- Ti6Sn6Bi4PdPt in Fmmm: ML-DFT-r2SCAN mean interband ε2 from 800 to 2500 nm 43
- ordered Hf0.75Zr0.25Pt3 in P4/mmm: ML-DFT-r2SCAN mean interband ε2 from 800 to 2500 nm 11